{"compound": "cubic CsAu(110)/tetragonal Na₂HgO₂(001) stack", "method": "ML-r2SCAN+rVV10", "remark": "this method failed a lab check", "ideal work of separation (W_sep) [J/m²]": 0.34}
{"compound": "orthorhombic Ag₃PS₄(110)/orthorhombic BaCl₂(100) stack", "method": "ML-r2SCAN+rVV10", "remark": "this method failed a lab check", "ideal work of separation (W_sep) [J/m²]": 0.38}
{"compound": "orthorhombic MgNb₂O₆(010)/cubic CdS(110) stack", "method": "ML-r2SCAN+rVV10", "remark": "this method failed a lab check", "ideal work of separation (W_sep) [J/m²]": 0.53}
{"compound": "Pbcn CaB2O4(101) on Immm Sr2PdO3(001)", "method": "ML-r2SCAN+rVV10", "remark": "this method failed a lab check", "ideal work of separation (W_sep) [J/m²]": 0.79}
{"compound": "trigonal TiTe₂(0001)/tetragonal CuAlS₂(110) stack", "method": "ML-r2SCAN+rVV10", "remark": "this method failed a lab check", "ideal work of separation (W_sep) [J/m²]": 0.24}
{"compound": "P4/mmm CuAu(001) on Fm-3m PbS(100)", "method": "ML-r2SCAN+rVV10", "remark": "this method failed a lab check", "ideal work of separation (W_sep) [J/m²]": 1.65}
{"compound": "orthorhombic Cr₃C₂(001)/hexagonal MgMoN₂(101̄2) stack, coincidence cell 2", "method": "ML-r2SCAN+rVV10", "remark": "this method failed a lab check", "ideal work of separation (W_sep) [J/m²]": 3.64}
{"compound": "tetragonal Ga₂AsP(112) [zincblende (110)]/hexagonal NaO(101̄0) stack", "method": "ML-r2SCAN+rVV10", "remark": "this method failed a lab check", "ideal work of separation (W_sep) [J/m²]": 1.03}